Properties predicted by machine learning for materials that may not exist (not first-principles results)

Calculations on Sr3Rh7As2 (R-3m, rhombohedral) with ML-r²SCAN yield a Pugh's ductility index (B/G) of 2.50.
With ML-r²SCAN, we obtain for La2ScNi2B2N3 (I4/mmm, tetragonal) a Pugh's ductility index (B/G) of 2.09.
Calculations on Y3Au2Si4 (C2/m, monoclinic) with ML-r²SCAN yield a Pugh's ductility index (B/G) of 1.73.
Calculations on EuFe2Ge2 (I4/mmm, tetragonal) with ML-r²SCAN yield a Pugh's ductility index (B/G) of 1.68.
Calculations on Ba2MoO5 (C2, monoclinic) with ML-r²SCAN yield a Pugh's ductility index (B/G) of 2.25.
Calculations on Hf4Fe3Pt4Rh (P42/mmc, tetragonal) with ML-r²SCAN yield a Pugh's ductility index (B/G) of 2.89.
Calculations on Rh2PdAl (F-43m, cubic) with ML-r²SCAN yield a Pugh's ductility index (B/G) of 3.23.
Calculations on Y3Pd2 (R-3) with ML-r²SCAN yield a Pugh's ductility index (B/G) of 5.86.